These calculated values have been blurred a little, so none is exact

* 4H-SiC in P63mc, complex of substitutional Al on the Si sublattice and N replacing a C atom: approximate HSE06 defect-pair binding energy for Al_Si(-1) + N_C(+1) → Al_Si–N_C(0) 1.21 eV
* A-La2O3, vacancy of O next to a vacancy of O: approximate HSE06 defect-pair binding energy for v_O(-2) + v_O(0) → v_O–v_O(-2) 0.05 eV
* monoclinic HfO2, Sr_Hf-V_O pair: approximate HSE06 complex binding energy with E_F at mid-gap 1.79 eV
* alpha-quartz SiO2 in P3221, complex of a germanium atom occupying a silicon site and substitutional tin on the silicon sublattice: approximate HSE06 E_B (neutral) -0.59 eV